Neural-network predictions for real and hypothetical materials (not first-principles results)

Task: estimate the ML-r2SCAN shifted to the HSE06 gap result for Na3LuBi2Se6 (C2/m).
Answer: refractive index in the long-wavelength limit 2.87

Q: What does ML-r2SCAN+rVV10 shifted to the HSE06 gap give for Rb2CO3 (C2/m)?
A: The refractive index in the long-wavelength limit is 1.547.

Task: estimate the ML-r2SCAN+rVV10 shifted to the HSE06 gap result for C10H8Pd2N4F4 (C2/m).
Answer: refractive index in the long-wavelength limit 1.84

Task: estimate the ML-r2SCAN shifted to the HSE06 gap result for Li2CuCl5 (C2/c).
Answer: refractive index in the long-wavelength limit 2.28

Q: What does ML-r2SCAN+rVV10 shifted to the HSE06 gap give for SrFeSe2 (C2/c)?
A: The refractive index in the long-wavelength limit is 2.46.

Q: What does ML-r2SCAN+rVV10 shifted to the HSE06 gap give for Cs2Nb3I9 (C2/m)?
A: The refractive index in the long-wavelength limit is 2.55.

Task: estimate the ML-r2SCAN+rVV10 shifted to the HSE06 gap result for C16H18NPS2 (P-1).
Answer: refractive index in the long-wavelength limit 1.84

Q: What does ML-r2SCAN shifted to the HSE06 gap give for Sc2WO6 (P2/c)?
A: The refractive index in the long-wavelength limit is 2.19.